CaY15Si16 [Cmm2], Si migration by the vacancy mechanism, path: the easiest; ML-r2SCAN on a learned potential's paths; migration barrier 1.08 eV
YMgFe₅TeO₁₁ [P1], V_{Y} migration, ion charge: 3, path: the easiest; ML-r2SCAN+U on a learned potential's paths; migration barrier 2.58 eV
CaPt2O4 [P21/c], Ca migration by the vacancy mechanism, charge: 2, path: the easiest; ML-r2SCAN+U on a learned potential's paths; migration barrier 1.67 eV
Ga8As7Sb [F-43m], Ga migration by the vacancy mechanism, charge: 3, path: the easiest; ML-HSE06 on a learned potential's paths; migration barrier 2.04 eV
Sr2CoWO6 [C2/m], Co migration by the vacancy mechanism, charge: 3, path: the easiest; ML-HSE06 on a learned potential's paths; migration barrier 1.51 eV
ZnCd₃Te₄ [R3m], V_{Zn} migration, ion charge: 2, path: the easiest; ML-r2SCAN on a learned potential's paths; migration barrier 1.28 eV
C₁₀H₂₀N₂O₃ [P1], V_{C} migration, ion charge: 2, path: the easiest; ML-HSE06 on a learned potential's paths; migration barrier 1.04 eV
NiSn₂O₅ [Pm], V_{O} migration, ion charge: -2, path: the easiest; ML-r2SCAN on a learned potential's paths; migration barrier 0.92 eV